Learned estimates of DFT results for materials that may not exist.

[ML-r2SCAN] amorphous Sb61Al26Ti13 oxide (remark: a learned potential made the glass): predicted band gap (tail states included) = 2.71 eV